Surrogate-model predictions

ML-r2SCAN+rVV10 predicts that P6/mmm YSi2(11-20) on Pm-3m BaNbO3(100) has a work of separation of 1.52 J/m².
ML-r2SCAN+rVV10 predicts that Ni (001) on MoC (10−10) (remark: this method has passed no lab check, and failed one on pairs that react) has a work of separation of 4.93 J/m².
ML-r2SCAN+rVV10 gives P4/mmm TaRu(111) on P-4m2 InGaAs2(001) [zincblende (100)] (remark: this method failed a lab check: work of separation) a work of separation of 2.96 J/m².
ML-r2SCAN+rVV10 predicts that PdSi (101) grown on Ag$_2$SO$_4$ (111) (remark: this method failed a lab check: work of separation) has a work of separation of 1.25 J/m².
ML-r2SCAN+rVV10 predicts that Fm-3m ScS(100) on P6/mmm YCu5(0001) has a work of separation of 1.45 J/m².
ML-r2SCAN+rVV10 predicts that CoSi (111) grown on cubic GaN (111)A (remark: this method failed a lab check: work of separation) has a work of separation of 4.15 J/m².
ML-r2SCAN+rVV10 predicts that V$_3$Sn (100) grown on Ti (0001) has a work of separation of 4.23 J/m².
ML-r2SCAN+rVV10 predicts that LaB$_6$ (111) grown on HfTe$_3$ (001) has a work of separation of 0.66 J/m².
ML-r2SCAN+rVV10 gives Be (0001) grown on MgAl$_2$Se$_4$ (0001) (remark: this method failed a lab check: work of separation) a work of separation of 0.24 J/m².
ML-r2SCAN+rVV10 predicts that Pnma Nb2C(011) on I4/mmm NbGa3(001) has a work of separation of 2.98 J/m².
ML-r2SCAN+rVV10 predicts that Cmcm Fe3Al2Si4(010) on P63/mmc Ru(0001) has a work of separation of 4.36 J/m².
ML-r2SCAN+rVV10 predicts that NiS (11-20) grown on NaScO$_2$ (0001) (remark: this method failed a lab check: work of separation) has a work of separation of 0.78 J/m².